Calculated results with some random noise added

Crystal; Case; Theory; (1-/3-) CTL above the VBM [eV]
monoclinic hafnium dioxide; barium–copper complex (Ba_Hf–Cu_i); approximate HSE06 hybrid DFT; 4.92